Learned estimates of DFT results for possibly hypothetical materials (not calculations)

* MgBe2Te3 (Cc): ML-r2SCAN (remark: without LO-TO splitting) ω_max(Γ) 461 cm^-1
* YPt2Fe (Fm-3m): ML-r2SCAN room-temperature resistivity 31.3 uOhm cm
* 1L InSe/Ru (10-11): ML-r²SCAN+rVV10 unrelaxed work of separation W_sep 3.56 J m-2
* junction between SrSnO3 and BaTi0.75Ge0.25O3, coherently strained to (001)-oriented SrTiO3: an ML model of a dielectric-dependent hybrid + spin-orbit coupling (remark: this method failed a lab check) VBO (SrSnO3 relative to BaTi0.75Ge0.25O3) -0.97 eV
* Fm-3m Ir(110) on Pnma YScO3(001), fit 2: ML-r²SCAN+rVV10 with HSE06 band edges (remark: this method failed a lab check) Schottky barrier Φ_n 3.69 eV
* GaVO3 (P2_1/m): ML-r²SCAN+U electron effective mass 4.1 m0
* AlHf3N4 (Pm-3m), nitrogen vacancy (V_N) diffusion, path: the easiest: ML-r²SCAN on a learned potential's paths migration energy ΔE_m 2.33 eV
* amorphous gallium-germanium-silicon-tellurium (2 at.% Ga, 16 at.% Ge, 6 at.% Si and 76 at.% Te): ML-r²SCAN+D3 (remark: a learned potential made the glass) form. energy 0.04 eV/atom
* Ga3BP4 (P-43m), (210) slab, from the bulk band edges: ML-r2SCAN ionisation energy 5.20 eV
* Np5SbTe5 (C2/m): ML-r²SCAN+rVV10 unscreened plasma frequency 1.36 eV
* junction between Al0.8125Ga0.1875P and In0.1875Ga0.8125As, coherently strained to (110)-oriented GaP: ML-HSE06 + spin-orbit coupling (remark: this method failed a lab check) CBO (In0.1875Ga0.8125As relative to Al0.8125Ga0.1875P) 0.03 eV
* Cu2InAlTe2Se2 (C2), V_Cu center: ML-HSE06 (remark: further charges may be stable) acceptor ionization energy (0/1−) 0.04 eV
* 1L BiOI/Pt (111): ML-r²SCAN+rVV10 with HSE06 band edges (remark: this method failed a lab check) Schottky barrier Φ_n -0.13 eV
* Sc20Ti2ZnIn4Fe2Au11 (P1), (111) slab: ML-r2SCAN meta-GGA (r2SCAN) adsorption energy for *O -3.11 eV
* Im-3m Mo(100) on P-4m2 AlGaAs2(001) [zincblende (100)]: ML-r²SCAN+rVV10 with HSE06 band edges (remark: this method failed a lab check) Schottky barrier Φ_n 0.97 eV
* Ca6Sc23 (Pm): ML-r2SCAN (remark: without LO-TO splitting) ω_max(Γ) 245 cm^-1
* Sc3Al5O12 (Ia-3d), (110) slab, from the bulk band edges: ML-HSE06 ionisation energy 8.31 eV
* LiHf2N3 (P-3m1), (10-12) slab: an ML model of the study of adsorption in HSE06+D4 (starting from r²SCAN's structures) ΔE_H* (HSE06+D4) -0.11 eV
* amorphous Ta51Bi40Ge9 oxide: ML-r²SCAN+rVV10 (remark: a learned potential made the glass) ρ 7.90 g cm⁻³
* film of PdCu3 on c-BN (001): ML-r²SCAN with HSE06 band edges (remark: this method failed a lab check) Schottky barrier Φ_n 3.55 eV
* WO3 (P21/c), V on W's site: an ML model of the study of a defect (r²SCAN, against HSE06's band edges) (remark: further charges may be stable) energy of formation of the defect with the Fermi energy at the gap centre, in the growth limit that favours it 1.28 eV
* I-42m Cu2ZnSiTe4 (103) contacted by Pm-3n Mo3Si (111): ML-r²SCAN+rVV10 with HSE06 band edges (remark: this method failed a lab check) Schottky barrier Φ_n 0.59 eV
* PbCa3(P2O7)2 (P2_1/c): ML-r²SCAN+U m_h 9.6 m0
* AlGaS3 (P6_1), (11-20) slab: ML-r2SCAN ionisation energy 6.46 eV
* P4/mmm TiAlN2(110) [rock salt (100)] on P4/mmm FePt(001): ML-r²SCAN+rVV10 (remark: this method failed a lab check) work of separation W_sep 2.85 J m-2
* Ni14Hg7SbSO21 (P-3m1): ML-HSE06 predicted E_gap 0.00 eV
* amorphous SiO2/HfO2 with an oxide layer of 75% Ho and 25% In: ML-r2SCAN (remark: a learned potential made the glass; this method failed a lab check; the HfO2 is largely crystalline) threshold voltage shift -0.281 V
* bilayer GaSnTe: ML-r²SCAN+rVV10 (remark: this method failed a lab check) ideal work of separation 0.243 J m-2
* PtRu gate on amorphous ZrO2, with 7 interfacial O atoms per nm²: ML-r2SCAN (remark: a learned potential made the glass; this method failed a lab check) effective work function 5.92 eV
* I4/mmm KAgSe (110) contacted by Pnma NiGe (101): ML-r²SCAN+rVV10 with HSE06 band edges (remark: this method failed a lab check) Schottky barrier Φ_n 0.56 eV
* Au impurity in Pd at T = 900 K: ML-r2SCAN Gibbs free energy of grain boundary segregation -0.14 eV
* Ba2ZnHfSe5 (Cmc21): ML-r²SCAN+rVV10 elastic shear modulus 24.4 GPa